ML-r2SCAN gives the (20-1) surface plane of BaCa14LaIn3Au6 (P1) an E_surf of 0.59 J m⁻².
ML-r2SCAN with hybrid band edges predicts that an amorphous Tb0.8Si0.2O1.37N0.15/molybdenum ditelluride monolayer gate stack (remark: a learned potential made the glass; this method failed a lab check; 4f levels left out) has a barrier height for electrons going from MoTe2 to Tb0.8Si0.2O1.37N0.15 of 2.68 eV.
ML-r2SCAN gives MgSc3MnV4Zn (F-43m) an estimated band gap of 0.00 eV.
ML-r2SCAN and r2SCAN+rVV10 predicts that GaSbSe3 (Cmc21) has a high-frequency dielectric constant ε∞ of 9.9.